Estimated by a model fitted to DFT

hexagonal lanthanum sesquioxide, Mo_La–Cu_i complex / surrogate HSE06 / pair binding energy for neutral defects (energy released on pairing): 1.36 eV
rock-salt magnesium monoxide, migration of the Cu interstitial, q = +2 / surrogate HSE06 / migration barrier: 0.64 eV
β-gallium sesquioxide, La_Ga–N_O complex / surrogate HSE06 / pair binding energy for neutral defects (energy released on pairing): -0.35 eV
zinc-blende indium monophosphide [F-43m], Y_In–Ni_i complex / estimated HSE06 / pair binding energy for (Y_In–Ni_i)^+ from Y_In^0 + Ni_i^+ (energy released on pairing): 0.13 eV
zinc-blende gallium monoarsenide, migration of the Nb interstitial, q = +5 / ML-r2SCAN / migration barrier: 2.33 eV
4H-carborundum, Pt_C–Sb_C complex / ML-estimated HSE06 (remark: shallow levels aren't counted) / (3+/2+) thermodynamic transition level above the valence band edge: 0.39 eV
wurtzite aluminium nitride [P6_3mc], Mo_Al–Ti_Al complex / ML-estimated HSE06 (remark: shallow levels aren't counted) / (3+/2+) thermodynamic transition level above the valence band edge: 1.33 eV
monoclinic indium gallium zinc oxide [P2/m], Ti_Ga–v_In complex, chemically ordered alloy / ML-estimated HSE06 (remark: shallow levels aren't counted) / (-/2-) thermodynamic transition level above the valence band edge: 1.19 eV
zircon (ZrSiO4), Ga_Si–Li_Si complex / ML-estimated HSE06 (remark: shallow levels aren't counted) / (2+/+) thermodynamic transition level above the valence band edge: 0.15 eV
cubic boron nitride [F-43m], v_B–F_i complex / ML-estimated HSE06 / pair binding energy for (v_B–F_i)^2- from v_B^- + F_i^- (energy released on pairing): 2.56 eV
alpha-germanium, S_Ge–Te_Ge complex / ML-HSE06 / pair binding energy for Fermi energy at the valence band edge (energy released on pairing): 0.72 eV
monoclinic zirconium(IV) oxide, C_O–Cu_Zr complex / ML-predicted HSE06 / pair binding energy for (C_O–Cu_Zr)^3+ from C_O^4+ + Cu_Zr^- (energy released on pairing): 4.83 eV